These calculated values have been blurred a little, so none is exact

cubic diamond (C), nearest-neighbor pair of a Si_C substitution and Mg replacing a C atom | approximate HSE06 | binding energy of the neutral pair 2.28 eV
MgO (space group Fm-3m), Cr migration by the interstitial mechanism, rock-salt, charge +3, unpaired electrons: 3 | approximate r2SCAN (remark: 1 of the search's elastic bands or relaxations gave no result, which could hide a lower path; In r2SCAN a form with the displaced host atom further from the guest, or the host further rearranged, lies up to 0.8 eV below the lowest compact form) | hopping barrier for long-range diffusion (in all three dimensions) 1.43 eV
α-Al2O3, Ga on Al's site next to Zr on Al's site | approximate HSE06 (remark: some electrons of Ga_Al–Zr_Al(-2) may be the host's own) | ε(-1/-2) referenced to the valence band edge 7.87 eV
bixbyite In2O3, Mo_In-Si_In pair | approximate HSE06 | neutral binding energy -0.24 eV
silicon, Fe at an interstitial site immediately neighbouring a single C atom replacing Si | approximate HSE06 | binding energy (attraction positive) for C_Si(0) + Fe_i(0) → C_Si–Fe_i(0) 0.53 eV
GaSb, O(i) with charge 0, zinc-blende | approximate HSE06 | kinetic barrier to long-range diffusion (in all three dimensions) 1.18 eV
polar orthorhombic HfO2, complex of fluorine at an oxygen site and substitutional titanium on the hafnium sublattice | approximate HSE06 | binding energy (positive if they attract) (Fermi level at the conduction band's bottom) 0.16 eV
HfZrO4 (space group Pc), F_O-N_O pair, an ordered alloy | approximate HSE06 | transition level for +2/0 relative to the VBM 1.8 eV
alpha-SnO (space group P4/nmm), vacancy left by a missing O atom with the F_O substitutional defect as its nearest neighbour | approximate HSE06 | neutral binding energy -0.21 eV
Mo (space group Im-3m), Ga(Mo) diffusing via V(Mo), bcc | approximate r2SCAN | long-range migration barrier (in all three dimensions) 1.28 eV
beta-Si3N4, complex of Ti substituting for Si and Mg at a site normally held by Si at nearest-neighbour separation | approximate HSE06 (remark: the host may rearrange around Mg_Si–Ti_Si(+1)) | association energy for Mg_Si(0) + Ti_Si(0) + h⁺ → Mg_Si–Ti_Si(+1) 1.01 eV
wurtzite GaN, Mo in interstitial configuration in the +3 charge state, unpaired electrons: 3 | approximate r2SCAN (remark: If the spin changes on the way, to 1 unpaired electrons, the barrier in r2SCAN could be as low as 1.70 eV; If the spin changes on the way, to 1 unpaired electrons, the barrier in HSE06 could be as low as 1.93 eV) | kinetic barrier to long-range diffusion (within the (0 0 1) plane) 1.88 eV
hexagonal La2O3, interstitial O next to interstitial O | approximate HSE06 | transition level below conduction band (0/-2) 3.6 eV
germanium, As-on-Ge substitution immediately neighbouring C at a site normally held by Ge | approximate HSE06 | pair binding energy (As_Ge(+1) + C_Ge(0) + 2 e⁻ → As_Ge–C_Ge(-1)) 0.3 eV
cubic GaAs, vacant As site and a single Sn atom replacing Ga side by side | approximate HSE06 (remark: Sn_Ga–v_As(-1) can rearrange into a lower defect; Sn_Ga–v_As can rearrange into a lower defect; v_As can rearrange into a lower defect) | fixed-charge binding energy (q = -1) 1.43 eV
Ti (space group P63/mmc), Zn_Ti + V_Ti complex, hcp | approximate r2SCAN | diffusion barrier (within the (0 0 1) plane) 1.11 eV
HfSiO4 (space group I41/amd), interstitial Sb [+3], zircon-type | approximate HSE06 | long-range migration barrier (along [0 0 1]) 1.81 eV
baddeleyite (ZrO2), carbon at an oxygen site next to magnesium in place of one zirconium atom | approximate HSE06 (remark: the host may rearrange around C_O(+4)) | binding energy of the complex formed via C_O(+4) + Mg_Zr(-2) → C_O–Mg_Zr(+2) 3.26 eV
w-AlN, first-neighbour pair formed by substitutional Ga on the Al site and C at a site normally held by N | approximate HSE06 | binding energy (attraction positive) for C_N(-1) + Ga_Al(0) → C_N–Ga_Al(-1) 0.27 eV
crystalline InGaZnO4, with Ga and Zn ordered in rows, vacant In site next to H at an interstitial site | approximate HSE06 | binding energy with the Fermi level at mid-gap 2.1 eV
bulk 2H-MoS2, N(S) diffusing via V(S), q = +1 | approximate HSE06 (remark: In r2SCAN, at the highest saddle, a mostly empty level lies below the host's valence edge, so the defect may not quite hold this charge there) | hopping barrier for long-range diffusion (within the (0 0 1) plane) 3.6 eV
hexagonal BN, first-neighbour pair formed by N substituting for B and the Si-on-B substitution | approximate HSE06 (remark: the host may rearrange around N_B–Si_B(0)) | binding energy (positive if they attract) (between neutral defects) 1.09 eV
bixbyite Y2O3, Al on Y's site next to F on O's site | approximate HSE06 | equilibrium binding energy at the conduction band's bottom 0.03 eV
4H-SiC (space group P63mc), S on C's site next to Si on C's site | approximate HSE06 | binding energy of the neutral pair -0.38 eV